Formula; Space group; Theory; Remark; Estimated band gap Eg [eV]
Pu3PaRb4S8; F-43m; ML-HSE06; -; 0.00
Cu7Al7Be14MnLi2Te30; P-1; ML-GW (G0W0 from HSE06); -; 2.38
MgAl2InTe2As3; C2; ML-HSE06; -; 1.71
BeCdTe2; Pmc2_1; ML-HSE06; -; 2.28
NiTeF2; R-3m; ML-HSE06; -; 0.00
Sn2CoY6S14; P3; ML-HSE06; -; 2.71
Ta2Er3Rb3As4O21; P2_1/c; ML-HSE06; 4f levels left out; 5.51
Ir2PbO6; P-31m; ML-HSE06; -; 0.03
ZnPbF5; C2/c; ML-HSE06; -; 1.57
B13Ga3Se12; P-3m1; ML-GW (G0W0 from r2SCAN); -; 2.42
Sn2OSe; P21/m; ML-HSE06; -; 1.16
Cd16Hg15MgS32; I-4; ML-HSEsol; -; 1.34
tetragonal trirutile Ta2CrO6; -; ML-HSE06; -; 0.75
CeLiCsSe3; P2_1/m; ML-HSE06; -; 1.87
VLiSiO4; Cmcm; ML-HSE06; -; 3.26
TaZrSe; P4/nmm; ML-HSE06; -; 0.00